A fitted model's guesses for materials that may not exist (not calculations):

Sr3Mo gate electrode on a-SiO2; ML-DFT (r2SCAN) (remark: a learned potential made the glass; this method failed a lab check); metal gate effective work function 2.91 eV
zinc indium sulfide Zn3In2S6 (C2/m, #12); ML-DFT (r2SCAN); ΔH_f -0.79 eV atom⁻¹